Surrogate-model predictions

We ran surrogate r²SCAN+rVV10 on bcc W(110) on TmTl(100) and found that its interface separation energy is 3.28 J m-2.

When Pm-3m LaZn(110) on Fd-3m PrPt2(111) is calculated with surrogate r²SCAN+rVV10, the interface separation energy is 2.66 J m-2.

When TiSe(10-10) on CaMg2As2(10-11) is calculated with surrogate r²SCAN+rVV10 (remark: this method failed a lab check: work of separation), the interface separation energy is 0.34 J m-2.

When rhombohedral Ga2O3(01-12) on Ca2Sn(001) is calculated with surrogate r²SCAN+rVV10, the interface separation energy is 1.59 J m-2.

When Mo2B(001) on ZrPtGe(100) is calculated with surrogate r²SCAN+rVV10, the interface separation energy is 4.04 J m-2.

We ran surrogate r²SCAN+rVV10 on ZrTe2(0001) on Cu3Au(111) and found that its interface separation energy is 0.97 J m-2.

When the interface between Al(111) and rutile-structured TiO2(100) is calculated with surrogate r²SCAN+rVV10 (remark: this method failed a lab check: a work of adhesion's change between two substrates), the work of interfacial separation per unit area is 1.23 J m-2.

We ran surrogate r²SCAN+rVV10 on P63/mmc Ru(0001) on R-3m SrSn2As2(0001) and found that its interface separation energy is 1.98 J m-2.

When P63/mmc Ti(0001) on Fd-3m LiZn(100) is calculated with surrogate r²SCAN+rVV10, the interface separation energy is 2.48 J m-2.

We ran surrogate r²SCAN+rVV10 on TiN(100) on CaTe(100) (remark: this method failed a lab check: work of separation) and found that its interface separation energy is 0.49 J m-2.

When Cmc21 Ag2GeS3(010) on P63/mmc GaSe(0001) is calculated with surrogate r²SCAN+rVV10, the interface separation energy is 0.29 J m-2.

When HfSiO4(110) on ZrSiO4(110) is calculated with surrogate r²SCAN+rVV10, the interface separation energy is 1.69 J m-2.

When Fm-3m ThN(100) on Fd-3m LuRh2(110) is calculated with surrogate r²SCAN+rVV10, the interface separation energy is 3.49 J m-2.

We ran surrogate r²SCAN+rVV10 on Cmce LaOS(110) on Fd-3m Ge(111) and found that its interface separation energy is 0.96 J m-2.

When ZnTe(111)B on cubic CdSe(111)A is calculated with surrogate r²SCAN+rVV10, the interface separation energy is 1.47 J m-2.

We ran surrogate r²SCAN+rVV10 on MgF2(110) on RbLuO2(0001) and found that its interface separation energy is 0.26 J m-2.

We ran surrogate r²SCAN+rVV10 on Nb(110) on LaCuOS(102) (remark: this method failed a lab check: work of separation) and found that its interface separation energy is 1.83 J m-2.

We ran surrogate r²SCAN+rVV10 on ZrRh3(110) on IrO2(100) and found that its interface separation energy is 3.79 J m-2.

When AlB2-type YSi2(10-11) on Ba2ZrO4(001) is calculated with surrogate r²SCAN+rVV10 (remark: this method failed a lab check: work of separation), the interface separation energy is 0.76 J m-2.

We ran surrogate r²SCAN+rVV10 on the interface between Ce(001) and Nb2O5(100) (remark: this method failed a lab check: a work of adhesion's change between two substrates) and found that its work of interfacial separation per unit area is 2.48 J m-2.

We ran surrogate r²SCAN+rVV10 on Pd3S(111) on NbAs(001) and found that its interface separation energy is 3.71 J m-2.

We ran surrogate r²SCAN+rVV10 on TaNi2(001) on Re(10-10) and found that its interface separation energy is 5.1 J m-2.

We ran surrogate r²SCAN+rVV10 on Pm-3m SrMg(100) on P-3m1 ZrTe2(0001) and found that its interface separation energy is 1.4 J m-2.

When ScNiBi(110) on CaPtO3(110) is calculated with surrogate r²SCAN+rVV10, the interface separation energy is 3.82 J m-2.

When Pm-3m Ni3Si(111) on Pm-3m LuPd(100) is calculated with surrogate r²SCAN+rVV10, the interface separation energy is 3.83 J m-2.

We ran surrogate r²SCAN+rVV10 on Fe(110) on SnO2(100) (rutile structure) (remark: this method failed a lab check: a work of adhesion's change between two substrates) and found that its work of interfacial separation per unit area is 2.99 J m-2.

When Fd-3m Fe3O4(100) on Cmcm VB(010) is calculated with surrogate r²SCAN+rVV10, the interface separation energy is 4.65 J m-2.

When TiSi2(001) [Cmcm] on Ru(10-11) is calculated with surrogate r²SCAN+rVV10, the interface separation energy is 4.81 J m-2.

We ran surrogate r²SCAN+rVV10 on Cmcm YSi(001) on P42/n Zr3Si(100) and found that its interface separation energy is 2.54 J m-2.

When F-43m NiMnSb(111) on Ibam Ba2ZnBi2(110) is calculated with surrogate r²SCAN+rVV10 (remark: this method failed a lab check: work of separation), the interface separation energy is 1.11 J m-2.

We ran surrogate r²SCAN+rVV10 on TbHg(111) on NbRh3(100) and found that its interface separation energy is 3.62 J m-2.

We ran surrogate r²SCAN+rVV10 on CaTi2O4(021) on Li(110) and found that its interface separation energy is 2.15 J m-2.